Estimated by a model fitted to DFT

[ML-HSE] diamond cubic Si, complex formed by the C interstitial and the Ni interstitial (C_{i}–Ni_{i}): binding energy E_b (neutral pair from neutral constituents, positive if bound) = 0.88 eV
[surrogate HSE] zinc-blende ZnS, complex formed by Nb on the Zn site and the H interstitial (Nb_{Zn}–H_{i}): binding energy E_b (Fermi energy at mid-gap, positive if bound) = 0.1 eV
[ML-predicted HSE] α-Al2O3, complex formed by Ga on the Al site and Re on the Al site (Ga_{Al}–Re_{Al}): binding energy E_b ((Ga_{Al}-Re_{Al})[0] from Ga_{Al}[0] + Re_{Al}[0], positive if bound) = 0.06 eV
[estimated HSE] zinc-blende SiGe, complex formed by Cu on the Si site and Pt on the Ge site (Cu_{Si}–Pt_{Ge}), modeled as an ordered alloy: binding energy E_b ((Cu_{Si}-Pt_{Ge})[-3] from Cu_{Si}[-2] + Pt_{Ge}[-1], positive if bound) = 0.56 eV